Estimated by a model fitted to DFT

ML-r2SCAN+rVV10 gives Fm-3m ScB12(110) on R-3 BiI3(01-12) (remark: this method failed a lab check: work of separation) a separation work of 1.2 J/m2. ML-r2SCAN+rVV10 predicts that Cmcm YGe3(021) on Pmmn CuTe(001) has a separation work of 0.4 J/m2. ML-r2SCAN+rVV10 predicts that LiI (100) grown on FeSi (100) has a separation work of 0.9 J/m2. ML-r2SCAN+rVV10 gives CaCd2Sb2 (0001) grown on CuBSe2 (101) a separation work of 0.7 J/m2.